Estimates, from a fitted model

Columns: ML-estimated thermal conductivity [W/m·K]; ML-estimated compression modulus [GPa]; ML-estimated volume per atom [Å³]; ML-estimated highest zone-centre phonon frequency [cm⁻¹]
YbMoBrO<sub>4</sub> = 2.86 59 16.86 906
CoBiSCl<sub>2</sub> = 0.97 37.7 22.3 372
I-42d CdSnN2 = 31.9 121 15.19 642
Nd2CuTe4 = 1.01 52 28.8 172
K2CaO2 = 3.65 49.9 18.58 358
VNO = 9.5 119 11.26 936
Tb3Co5O12 = 6.0 193 10.76 708
NiPb<sub>3</sub> = 15.5 55 23.9 153
NbSe<sub>1.3</sub>S<sub>0.7</sub> = 5.1 47.0 21.0 379
YbNbAlAgSn = 3.40 96 20.2 320
SnSi<sub>2</sub>N<sub>4</sub> = 14.2 177 12.12 1054
GeSb<sub>6</sub>Se<sub>10</sub> = 0.73 38.0 26.6 229
RbHo(WO<sub>4</sub>)<sub>2</sub> = 2.58 110 13.49 929
Rb<sub>2</sub>CrI<sub>5</sub> = 0.53 11.4 40.8 218
Ia-3d Lu3Al5Te12 = 1.32 36.1 30.7 323
CsZn4P3O12 = 1.96 41.2 14.61 1188
CuCr<sub>1.33</sub>Sn<sub>0.67</sub>S<sub>4</sub> = 1.36 80 18.21 382
Al0.66B0.34N = 22.2 229 9.22 1015
Cd0.06Zn0.94Te = 6.0 49.5 28.4 189
Nb<sub>2.09</sub>Fe<sub>0.91</sub>Co<sub>1.005</sub>S<sub>6</sub> = 2.37 79 17.16 410
LiY0.2Lu0.8F4 = 3.81 85 11.66 507
MgP<sub>2</sub>Ge = 21.5 71 21.9 404
CoOCl = 6.2 38.0 15.69 723
GaAgSn3Se5 = 0.51 38.8 25.7 216
BaB<sub>4</sub>Se<sub>7</sub> = 1.63 35.9 21.4 737
CaH<sub>4</sub>WO<sub>6</sub> = 1.68 45.0 10.67 2532
MnO5Sc2 = 5.6 193 11.14 736
Ti<sub>0.63</sub>Zr<sub>0.37</sub>C = 34.3 230 11.53 643
Cs<sub>3</sub>Zn<sub>3</sub>SbS<sub>6</sub> = 0.66 24.7 28.5 386
KNi<sub>4</sub>P<sub>3</sub> = 19.8 85 15.14 415
Zn<sub>3</sub>Ge<sub>2</sub>Te<sub>6</sub> = 1.84 33.3 28.9 249
Hf<sub>3.66</sub>Si<sub>0.34</sub> = 10.6 117 21.4 256